Estimates, from a fitted model

Recall: the ML-estimated bulk modulus of TaSbPb2O8 is 130 GPa.
Recall: the ML-estimated melting point of monoclinic Na4Mg3Si2N6 [C2/m] is 1482 K.